Machine-learning estimates, not calculations

Q: What does ML-hybrid DFT (HSE06) give for the Al–Cu complex ($\mathrm{Al_{Hf}}$–$\mathrm{Cu_{i}}$) in m-HfO$_2$?
A: The binding energy (positive if they attract) (Al_Hf(-1) + Cu_i(-1) → Al_Hf–Cu_i(-2)) is 0.47 eV.

Task: estimate the estimated hybrid DFT (HSE06) result for the Si–O complex ($\mathrm{Si_{Mo}}$–$\mathrm{O_{i}}$) in molybdenite (MoS$_2$) (space group P6$_3$/mmc, No. 194).
Answer: binding energy (positive if they attract) (between neutral defects) 0.58 eV

Q: What does estimated hybrid DFT (HSE06) give for Be on Hf's site next to Na on Zr's site in HfZrO4 (space group Pc) (an ordered alloy)?
A: The binding energy (positive if they attract) (Be_Hf(-2) + Na_Zr(-3) → Be_Hf–Na_Zr(-5)) is -0.48 eV.

Q: What does ML-predicted hybrid DFT (HSE06) give for the Al–Sn complex (AlZr–SnZr) in monoclinic ZrO$_2$ (space group P2$_1$/c, No. 14)?
A: The binding energy (positive if they attract) (Al_Zr(0) + Sn_Zr(0) → Al_Zr–Sn_Zr(0)) is 0.18 eV.

Q: What does ML-estimated hybrid DFT (HSE06) give for the Au–Mg complex (AuC–MgSi) in 4H-SiC (space group P6$_3$mc, No. 186) (remark: shallow levels aren't counted)?
A: The transition level above valence band (-2/-3) is 2.8 eV.

Task: estimate the estimated hybrid DFT (HSE06) result for a substitutional vanadium impurity next to a Fe interstitial in diamond cubic Si.
Answer: binding energy (positive if they attract) (vanadium_Si(0) + Fe_i(0) → vanadium_Si–Fe_i(0)) 0.78 eV

Task: estimate the ML-DFT (r2SCAN) result for Mo migration by the interstitial mechanism in Ga2O3 (space group C2/m) (β-phase, charge +1).
Answer: migration barrier 0.66 eV

Q: What does estimated hybrid DFT (HSE06) give for the Cl–Mn complex (ClO–MnIn) in bixbyite In$_2$O$_3$?
A: The binding energy (positive if they attract) (Cl_O(+1) + Mn_In(0) → Cl_O–Mn_In(+1)) is 0.23 eV.

Q: What does ML-hybrid DFT (HSE06) give for the S–vacancy complex (SO–VO) in α-Al$_2$O$_3$ (space group R-3c, No. 167) (remark: shallow levels aren't counted)?
A: The transition level above valence band (+4/+2) is 0.9 eV.

Q: What does ML-predicted hybrid DFT (HSE06) give for the Mg–N complex ($\mathrm{Mg_{Al}}$–$\mathrm{N_{i}}$) in wurtzite AlN (space group P6$_3$mc, No. 186)?
A: The binding energy (positive if they attract) (Mg_Al(-1) + N_i(0) → Mg_Al–N_i(-1)) is 0.39 eV.

Task: estimate the estimated DFT (r2SCAN) result for As migration by the vacancy mechanism in La2O3 (space group P-3m1) (hexagonal, on La's site, paired with a vacancy of La, charge -3).
Answer: migration barrier 1.9 eV

Task: estimate the surrogate hybrid DFT (HSE06) result for the Ba–Ga complex (BaY–GaY) in bixbyite Y$_2$O$_3$.
Answer: binding energy (positive if they attract) (Ba_Y(0) + Ga_Y(+1) → Ba_Y–Ga_Y(+1)) 0.99 eV

Q: What does ML-hybrid DFT (HSE06) give for the La–Si complex (LaZn–SiZn) in wurtzite ZnO?
A: The binding energy (positive if they attract) (Fermi level at the valence band's top) is -0.81 eV.

Q: What does ML-predicted hybrid DFT (HSE06) give for the F–I complex (FN–IN) in wurtzite GaN (remark: shallow levels aren't counted)?
A: The transition level above valence band (+2/0) is 2.9 eV.

Task: estimate the surrogate hybrid DFT (HSE06) result for diffusion of interstitial Ti in diamond-cubic C (doubly positive).
Answer: migration barrier 2.1 eV